Machine-learning estimates, not calculations

{"compound": "LaSe(100) on a V3Ge(100) substrate", "method": "ML-r2SCAN+rVV10", "interfacial work of separation [J/m2]": 1.79}
{"compound": "P42/mnm TaO2(100) on Fd-3m C(111)", "method": "ML-r2SCAN+rVV10", "remark": "this method failed a lab check: work of separation", "interfacial work of separation [J/m2]": 2.77}
{"compound": "FeSn(0001) on a Ti2GaC(0001) substrate", "method": "ML-r2SCAN+rVV10", "interfacial work of separation [J/m2]": 4.3}
{"compound": "Cs2TeBr6(100) on a WO3(001) substrate", "method": "ML-r2SCAN+rVV10", "interfacial work of separation [J/m2]": 0.2}
{"compound": "BaNbO3(111) on a NiSi2(111) substrate", "method": "ML-r2SCAN+rVV10", "interfacial work of separation [J/m2]": 2.7}
{"compound": "V3Si(110) on a TiN(100) substrate", "method": "ML-r2SCAN+rVV10", "interfacial work of separation [J/m2]": 3.33}
{"compound": "W5Si3(110) on a Ru(10-10) substrate", "method": "ML-r2SCAN+rVV10", "interfacial work of separation [J/m2]": 5.38}
{"compound": "SrZn2P2(0001) on a Rb2O(111) substrate", "method": "ML-r2SCAN+rVV10", "interfacial work of separation [J/m2]": 0.4}
{"compound": "Co2FeAl(111) on a Pt2Si3(0001) substrate", "method": "ML-r2SCAN+rVV10", "interfacial work of separation [J/m2]": 5.14}
{"compound": "Si(110) on a CaGeN2(110) substrate", "method": "ML-r2SCAN+rVV10", "interfacial work of separation [J/m2]": 1.99}
{"compound": "Ag2BaSnS4(100) on a PbF2(111) substrate", "method": "ML-r2SCAN+rVV10", "interfacial work of separation [J/m2]": 0.69}
{"compound": "ScPt3(110) on a Nb3S4(11-20) substrate", "method": "ML-r2SCAN+rVV10", "interfacial work of separation [J/m2]": 2.07}